# Neural-network predictions for possibly hypothetical materials (not simulated directly)

compound; space group; system; method; remark; result
NiAl10O16; #160; -; ML-r²SCAN; -; average lattice thermal conductivity κ_L at 300 K without isotope scattering (Boltzmann transport equation, r2SCAN) 15.9 W/(m·K)
AlZn3FeW3(01-1); #1; -; ML-r²SCAN; -; surface formation energy 2.10 J m⁻²
KGaBiSb3; #62; -; ML-r2SCAN+rVV10; without LO-TO splitting; highest Γ-point phonon frequency 207 cm-1
non-crystalline La/Ca-doped SiO2 (12 cation % La and 2 cation % Ca); -; -; ML-r2SCAN+rVV10; a learned potential made the glass; tensile modulus 65 GPa
Ca2(Se2O5)(SeO3); #2; Cl_O center; ML-r2SCAN with HSE06 band edges; further charges may be stable; (0/-) defect level above the top of the valence band 2.91 eV
GeLiF4; #14; -; ML-HSE06; -; predicted bandgap energy 6.33 eV
I41/amd HfSiO4(100) on P-421m BaS3(001), fit 2; -; -; ML-r2SCAN+rVV10 with HSE06 band edges; -; valence-band offset (HfSiO4 minus BaS3) -2.62 eV
non-crystalline Si25.7B18.6O8.4N47.3; -; -; ML-r2SCAN+rVV10; a learned potential made the glass; density 2.71 g/cm^3
monolayer PdSe2 on PtTe; -; -; ML-r2SCAN+rVV10 with HSE06 band edges; this method failed a lab check; n-SBH 1.10 eV
calcium metal (Ca); #229; dilute solid solution of silicon; ML-r²SCAN; -; solution enthalpy referenced to the pure solute element -0.38 eV
SrCa2ZnSe4; #63; Br_Se center, at the allowed chemical potentials that minimize its formation energy; ML-r2SCAN+rVV10 with HSE06 band edges; further charges may be stable; defect formation enthalpy with the Fermi energy at midgap 0.12 eV
LiBa2PuO6; C2; -; ML-r2SCAN+U, with HSE06's ε∞; -; static dielectric constant κ 17.5